crystal & space group & method & energy offset of the next same-spin conduction band [eV] \\
\hline
CuSr7H12Cl3 & Ima2 & ML-r²SCAN & 0.08 \\
K2Ca2Re2SiW2O19 & P-1 & ML-r²SCAN & 0.02 \\
CoSrKO4 & Pnma & ML-r2SCAN+U & 0.01 \\
La8Y3UTl11S24 & Pc & ML-r2SCAN+rVV10 & 0.04 \\
NpRbF5 & Immm & ML-r²SCAN & 0.05 \\
Ga4Mn2S7O & P-1 & ML-r²SCAN & 0.28 \\
Gd4SiO8 & Pnma & ML-r²SCAN & 0.03 \\
Er3NiBiS7 & C2/m & ML-r²SCAN & 0.09 \\
Ge2Cr5(PO4)6 & P-1 & ML-r2SCAN+U & 0.06 \\
ReFr2S2Cl4 & C2/m & ML-r2SCAN+rVV10 & 0.05 \\
Y2NiS2O14Te2 & P-1 & ML-r2SCAN+U & 0.18 \\
KEuPdH4 & P21/m & ML-r²SCAN & 0.21 \\